Surrogate-model predictions for known or invented materials (not first-principles results):

Calculations on H in an interstitial position in orthorhombic Y2WO6 (space group P212121) with ML-r2SCAN with HSE06 band edges (remark: further charges may be stable) yield a donor ionization energy (+/0) of 1.08 eV.